Estimates for ideal, clean interfaces

{"formula": "ZrTe(11-20) on tetragonal YSi2(103)", "xc": "ML-predicted r2SCAN+rVV10", "work of separation (WoS) [J m⁻²]": 1.54}
{"formula": "P63/mmc Ti2AlN(0001) on Pnma TiSi(110)", "xc": "ML-predicted r2SCAN+rVV10", "work of separation (WoS) [J m⁻²]": 3.92}
{"formula": "Ti2N(111) on Os(10-10)", "xc": "ML-predicted r2SCAN+rVV10", "work of separation (WoS) [J m⁻²]": 5.68}
{"formula": "Ni3Ge(100) on Sr3Ti2O7(001)", "xc": "ML-predicted r2SCAN+rVV10", "remark": "this method failed a lab check: work of separation", "work of separation (WoS) [J m⁻²]": 1.42}
{"formula": "La(111) deposited on NiSi2(110)", "xc": "ML-predicted r2SCAN+rVV10", "remark": "this method has passed no lab check, and failed one on pairs that react", "interfacial cleavage energy [J m⁻²]": 2.78}
{"formula": "InTe(111) on ScRh3(100)", "xc": "ML-predicted r2SCAN+rVV10", "work of separation (WoS) [J m⁻²]": 2.73}
{"formula": "Ta5B6(010) on Sc5Si3(10-10)", "xc": "ML-predicted r2SCAN+rVV10", "work of separation (WoS) [J m⁻²]": 4.18}
{"formula": "NbB2(0001) on Rh(111)", "xc": "ML-predicted r2SCAN+rVV10", "work of separation (WoS) [J m⁻²]": 6.07}
{"formula": "Pm-3m FeNi3(110) on P3221 SiO2(10-11)", "xc": "ML-predicted r2SCAN+rVV10", "remark": "this method failed a lab check: work of separation", "work of separation (WoS) [J m⁻²]": 2.29}
{"formula": "V8N(100) on KSmS2(10-14)", "xc": "ML-predicted r2SCAN+rVV10", "remark": "this method failed a lab check: work of separation", "work of separation (WoS) [J m⁻²]": 1.91}
{"formula": "I41/amd Sn(110) on R-3m NaErS2(0001)", "xc": "ML-predicted r2SCAN+rVV10", "remark": "this method failed a lab check: work of separation", "work of separation (WoS) [J m⁻²]": 0.34}
{"formula": "Fm-3m Cu(100) on Cmc21 Rb2Se3(010)", "xc": "ML-predicted r2SCAN+rVV10", "remark": "this method failed a lab check: work of separation", "work of separation (WoS) [J m⁻²]": 1.04}
{"formula": "I41/amd YSi2(101) on Pnnm CuSe2(010)", "xc": "ML-predicted r2SCAN+rVV10", "work of separation (WoS) [J m⁻²]": 2.15}
{"formula": "AlSb(111)B on BaSe3(100)", "xc": "ML-predicted r2SCAN+rVV10", "work of separation (WoS) [J m⁻²]": 1.12}
{"formula": "Bi(0001) on HfRu(110)", "xc": "ML-predicted r2SCAN+rVV10", "work of separation (WoS) [J m⁻²]": 1.83}
{"formula": "CoAl(110) on YScO3(100)", "xc": "ML-predicted r2SCAN+rVV10", "remark": "this method failed a lab check: work of separation", "work of separation (WoS) [J m⁻²]": 1.42}
{"formula": "LaCd(110) on CuInTe2(110)", "xc": "ML-predicted r2SCAN+rVV10", "remark": "this method failed a lab check: work of separation", "work of separation (WoS) [J m⁻²]": 1.46}
{"formula": "P63/mmc AlTi4N3(0001) on F-43m ZnSe(111)A", "xc": "ML-predicted r2SCAN+rVV10", "remark": "this method failed a lab check: work of separation", "work of separation (WoS) [J m⁻²]": 2.68}
{"formula": "ScAs(100) on Fe4N(111)", "xc": "ML-predicted r2SCAN+rVV10", "work of separation (WoS) [J m⁻²]": 2.61}
{"formula": "K(110) deposited on Nb-terminated NbB2(0001)", "xc": "ML-predicted r2SCAN+rVV10", "remark": "this method has passed no lab check, and failed one on pairs that react", "interfacial cleavage energy [J m⁻²]": 0.77}
{"formula": "Fm-3m Rh(100) on R-3m RbYS2(0001)", "xc": "ML-predicted r2SCAN+rVV10", "remark": "this method failed a lab check: work of separation", "work of separation (WoS) [J m⁻²]": 0.39}
{"formula": "P4/mmm MnPt(001) on I4/mmm Y2BiO2(001)", "xc": "ML-predicted r2SCAN+rVV10", "work of separation (WoS) [J m⁻²]": 2.95}
{"formula": "ScRh3(110) on Hf5Te4(100)", "xc": "ML-predicted r2SCAN+rVV10", "work of separation (WoS) [J m⁻²]": 2.14}
{"formula": "Co2MnSi(110) on PrScO3(100)", "xc": "ML-predicted r2SCAN+rVV10", "remark": "this method failed a lab check: work of separation", "work of separation (WoS) [J m⁻²]": 1.78}